Estimates for ideal, clean interfaces

Compound & Functional & Remark & W_sep [J m⁻²] \\
\hline
cubic Cu (111) on a monoclinic Ta2Se3 (10-1) substrate & ML-estimated r²SCAN+rVV10 & - & 1.13 \\
cubic YPd3 (100) on a cubic SrO (100) substrate & ML-estimated r²SCAN+rVV10 & this method failed a lab check: work of separation & 1.03 \\
cubic InTe (111) on a tetragonal MnAl (001) substrate & ML-estimated r²SCAN+rVV10 & - & 1.82 \\
tetragonal Zr2Ni (110) on a cubic BaS (100) substrate & ML-estimated r²SCAN+rVV10 & this method failed a lab check: work of separation & 1.41 \\
cubic Al (100) on a hexagonal ZrNi3 (10-10) substrate & ML-estimated r²SCAN+rVV10 & - & 4.01 \\
cubic LaRh2 (110) on a cubic Nb (110) substrate & ML-estimated r²SCAN+rVV10 & - & 4.1 \\
P-4m2 Ga2AsP(001) [zincblende (100)] on Fm-3m CaO(100) & ML-estimated r²SCAN+rVV10 & - & 0.85 \\
cubic SiC2N4 (100) on a tetragonal AgAlTe2 (101) substrate & ML-estimated r²SCAN+rVV10 & - & 0.95 \\
rhombohedral LiPb (01-12) on an orthorhombic HfSi (210) substrate & ML-estimated r²SCAN+rVV10 & - & 1.4 \\
tetragonal Nb5Te4 (110) on an orthorhombic ZnAs (001) substrate & ML-estimated r²SCAN+rVV10 & this method failed a lab check: work of separation & 0.63 \\
hexagonal Co (0001) on a rhombohedral Sr3P2O8 (01-15) substrate & ML-estimated r²SCAN+rVV10 & this method failed a lab check: work of separation & 0.86 \\
monoclinic Ta2Se3 (10-1) on an orthorhombic ScGe2 (010) substrate & ML-estimated r²SCAN+rVV10 & - & 1.23 \\
orthorhombic PbO (100) on an orthorhombic BaPdS2 (010) substrate & ML-estimated r²SCAN+rVV10 & - & 0.47 \\
tetragonal AgGaTe2 (101) on a cubic RbAu (110) substrate & ML-estimated r²SCAN+rVV10 & - & 0.54 \\
cubic Ti3AlC (100) on a tetragonal Ta2Si (101) substrate & ML-estimated r²SCAN+rVV10 & - & 4.19 \\
hexagonal Ru (10-11) on an orthorhombic W2C (010) substrate & ML-estimated r²SCAN+rVV10 & - & 5.52 \\
Ir (111)/B-terminated ZrB2 (0001) (aluminium diboride structure) stack & ML-estimated r²SCAN+rVV10 & this method has passed no lab check, and failed one on pairs that react & 5.03 \\
cubic Ag (111) on a cubic ThRh3 (110) substrate & ML-estimated r²SCAN+rVV10 & - & 2.71 \\
rhombohedral PtCoO2 (11-20) on a trigonal Ti2O (10-10) substrate & ML-estimated r²SCAN+rVV10 & - & 5.04 \\
orthorhombic NiGe (001) on a cubic LaSe (100) substrate & ML-estimated r²SCAN+rVV10 & - & 1.63 \\
tetragonal In (001) on a cubic MgCu2 (100) substrate & ML-estimated r²SCAN+rVV10 & - & 2.1 \\
trigonal Co2AlSi2 (0001) on a tetragonal BaO2 (110) substrate & ML-estimated r²SCAN+rVV10 & this method failed a lab check: work of separation & 0.81 \\
cubic Au (110) on a cubic HoTe (100) substrate & ML-estimated r²SCAN+rVV10 & - & 1.95 \\
tetragonal FePt (001) on a hexagonal TlInS2 (10-10) substrate & ML-estimated r²SCAN+rVV10 & this method failed a lab check: work of separation & 1.82 \\
rhombohedral Pd20Te7 (11-20) on a tetragonal MnIr (110) substrate & ML-estimated r²SCAN+rVV10 & - & 3.4 \\
trigonal Ge2As2Te5 (0001) on an InSe (0001) [P6_3/mmc] substrate & ML-estimated r²SCAN+rVV10 & - & 0.28 \\
tetragonal Gd2BiO2 (001) on a cubic Mo3Ge (100) substrate & ML-estimated r²SCAN+rVV10 & - & 2.93 \\
R-3m Bi(01-12) on P63/mmc Zn(10-10) & ML-estimated r²SCAN+rVV10 & - & 0.83 \\
tetragonal CuAl2 (101) on an orthorhombic YGe (001) substrate & ML-estimated r²SCAN+rVV10 & - & 1.91 \\
tetragonal TiAlN2 (110) [rock salt (100)] on a cubic Ni3Si (110) substrate & ML-estimated r²SCAN+rVV10 & - & 3.03 \\
Al (111)/LaAlO3 (11−20) (rhombohedral perovskite structure) stack & ML-estimated r²SCAN+rVV10 & this method failed a lab check: a work of adhesion's change between two substrates & 1.19 \\
cubic YIr2 (111) on a tetragonal TaNi2 (112) substrate & ML-estimated r²SCAN+rVV10 & - & 4.94 \\